Q: What does ML-DFT-HSE06 give for Mg6TiSe3O4 (R3)?
A: The predicted energy band gap is 1.63 eV.

Task: estimate the ML-DFT-HSE06 result for NaAuAs (Imm2).
Answer: predicted energy band gap 0.00 eV

Q: What does ML-DFT-HSE06 give for K8TlTc2Br5F12 (P-1)?
A: The predicted energy band gap is 3.05 eV.

Q: What does ML-DFT-HSE06 give for Be(NO3)F (I2_12_12_1)?
A: The predicted energy band gap is 5.71 eV.

Q: What does ML-G0W0 with spin-orbit coupling give for Y3Er3Zr6Sb16Pt6Au6 (P-1) (remark: 4f levels left out)?
A: The predicted energy band gap is 0.66 eV.

Q: What does ML-DFT-HSE06 give for YBiTl15C11N15H26Te3 (P1)?
A: The predicted energy band gap is 1.63 eV.

Q: What does ML-DFT-HSE06 give for SrSi7N10 (Pc)?
A: The predicted energy band gap is 5.26 eV.

Task: estimate the ML-DFT-HSE06 result for NiGeMnMo4Gd7N7SeS7Br3Cl3 (P-3).
Answer: predicted energy band gap 1.27 eV

Task: estimate the ML-DFT-HSE06 result for C20H28MgAg2O26 (C2/m).
Answer: predicted energy band gap 3.04 eV

Q: What does ML-DFT-HSE06 give for Pr2ScAlSiSnO2 (P-1) (remark: 4f levels left out)?
A: The predicted energy band gap is 0.00 eV.

Q: What does ML-G0W0 with spin-orbit coupling give for SeS3 (R32)?
A: The predicted energy band gap is 3.14 eV.

Task: estimate the ML-DFT-HSE06 result for Sr2BaWTc4 (Pmn2_1).
Answer: predicted energy band gap 0.00 eV